ML estimates for possibly hypothetical materials

Calculations on BaSc2Se4 [Pnma] with ML-DFT-r2SCAN yield an electron effective mass of 0.6 m_e.
With ML-HSE06+SOC, we obtain for an Al0.0625Ga0.9375As0.6875P0.3125/AlAs0.125P0.4375Sb0.4375 heterostructure grown on AlAs0.75Sb0.25(001) (remark: this method failed a lab check) a hole barrier from the first layer into the second of 0.2 eV.
Calculations on AgB3O5 (110) [P2_1, monoclinic] with ML-DFT-r2SCAN yield a surface energy of 0.7 J/m2.
Calculations on Hf2Sm2O7/germanium with ML-r2SCAN with hybrid band edges (remark: a learned potential made the glass; this method failed a lab check; 4f levels left out) yield an electron barrier of 2.7 eV.
With ML-r2SCAN+D3, we obtain for Ga–Ge–As–S glass (15 at.% Ga, 33 at.% Ge, 21 at.% As and 31 at.% S) (remark: a learned potential made the glass) a formation energy of -0.2 eV/atom.
With ML-r2SCAN+rVV10, we obtain for Ba2NiPd3Bi4 [P-4m2] an estimated band gap of 0.0 eV.
With ML-DFT-r2SCAN, we obtain for Nb5GaGe3 [P6_3/mcm, hexagonal] an estimated band gap of 0.0 eV.
Calculations on a β-AlIn0.25Ga0.75O3/β-Al1.5In0.5O3 heterostructure grown on β-Al0.75In0.5Ga0.75O3(010) with an ML model of a dielectric-dependent hybrid+SOC (remark: this method failed a lab check) yield a hole barrier from the first layer into the second of 0.2 eV.
Calculations on a Ta2Ni(110) [I4/mcm]/calcium sulfate (010) [Cmcm] Schottky contact with ML-r2SCAN+rVV10 with HSE06 band edges (remark: this method failed a lab check) yield an electron barrier of 2.7 eV.
With ML-r2SCAN+rVV10, we obtain for CdZnB [C2, monoclinic] (remark: without LO-TO splitting) a highest zone-center phonon of 1002 cm-1.
Calculations on amorphous La36Ga35Se29 with ML-r2SCAN+rVV10 (remark: a learned potential made the glass) yield a density of 5.9 g/cm³.
Calculations on O on Cd's site in CdZnO2 [Cm] (in the growth that favours it most) with ML-r2SCAN+rVV10 with HSE06 band edges (remark: further charges may be stable) yield a formation energy with Fermi level in mid gap of 3.6 eV.